Surrogate-model predictions

crystal	functional	work of separation [J/m²]
Cmcm ScGe(111) on P63/mmc TiSe(10-10)	ML-predicted r2SCAN+rVV10	1.06